Surrogate-model predictions

At the ML-r²SCAN+rVV10 level, I41/a SrZnF4(001) on P4/nmm CaHI(001) shows a work per unit area to separate the interface into two free surfaces of 0.4 J/m^2.
At the ML-r²SCAN+rVV10 level, a film of cubic HfW2(100) on fcc Co(111) shows a work per unit area to separate the interface into two free surfaces of 4.5 J/m^2.